Surrogate-model predictions

According to ML-estimated HSE06, a single As atom replacing O with the Sn_Hf substitutional defect as its nearest neighbour in HfO2 (space group Pca21) has a binding energy (positive if they attract) (As_O(+7) + Sn_Hf(0) → As_O–Sn_Hf(+7)) of 0.22 eV.
According to surrogate HSE06, Ge on the C sublattice adjacent to one Sb atom in place of a host C atom in 4H-SiC (space group P63mc) has a pair binding energy at total charge +1 of -0.28 eV.
At the ML-predicted r2SCAN level, Cr_C with a neighbouring V_C with charge -1 in diamond shows a migration energy of 7.82 eV.
According to estimated HSE06, O at a N site paired with interstitial Ga in wurtzite GaN (space group P63mc) (remark: shallow levels aren't counted) has a location of ε(+1/0) above the valence band edge of 2.78 eV.
At the ML-estimated r2SCAN level, Sb substituting Si and migrating via a Si vacancy, q = 0 in Si (diamond-cubic) shows a hopping barrier for long-range diffusion of 1.28 eV.
At the estimated HSE06 level, Cl on O's site next to interstitial Cu in alpha-Al2O3 shows a charge-conserving binding energy for Cl_O(+1) + Cu_i(+1) → Cl_O–Cu_i(+2) of -0.01 eV.
According to estimated HSE06, C on the S site paired with La at a Mo site in molybdenite (MoS2) (space group P63/mmc) has a binding energy evaluated at the valence band's top of 1.33 eV.
According to ML-estimated HSE06, the C_B-Zr_B pair in cubic BN has a binding energy (positive if they attract) (C_B(+1) + Zr_B(+1) → C_B–Zr_B(+2)) of -0.38 eV.
At the estimated HSE06 level, a complex of carbon in place of one oxygen atom and an O_i interstitial in α-quartz SiO2 (space group P3221) shows an association energy for C_O(0) + O_i(-1) → C_O–O_i(-1) of 3.53 eV.
At the ML-HSE06 level, a single Fe interstitial with the Hf_Si substitutional defect as its nearest neighbour in β-Si3N4 shows a defect-pair binding energy for Hf_Si(0) + Fe_i(+2) → Hf_Si–Fe_i(+2) of 0.46 eV.
According to estimated HSE06, interstitial Li paired with a single Se atom replacing O at nearest-neighbour distance in β-Ga2O3 (space group C2/m) (remark: shallow levels aren't counted) has a thermodynamic +3/+1 level above the valence band of 1.16 eV.
According to ML-estimated HSE06, the nearest-neighbour configuration of substitutional Be on the W site and one Fe atom in place of a host W atom in tungstenite (WS2) (space group P63/mmc) has a pair binding energy at total charge -3 of 0.02 eV.